Estimated by a model fitted to DFT

4H-SiC (P63mc), As on C's site next to Zn on C's site by ML-DFT-HSE06 → binding energy of the complex (energy released on pairing) for (As_C–Zn_C)¹⁺ from As_C¹⁺ + Zn_C⁰ 0.32 eV
ordered Hf0.5Zr0.5O2 (Pc), aluminum–vacancy complex (Al_Zr–V_Hf), an ordered alloy by ML-predicted DFT-HSE06 → binding energy of the complex (energy released on pairing) for (Al_Zr–V_Hf)³⁻ from Al_Zr¹⁻ + V_Hf²⁻ 0.49 eV